Estimated by a model fitted to DFT

| compound | method | ideal work of separation (W_sep) [J m⁻²] |
|---|---|---|
| MAX-phase Ti2AlN(0001) covered by hexagonal Ti2GaC(0001) | ML-predicted r2SCAN+rVV10 | 5.04 |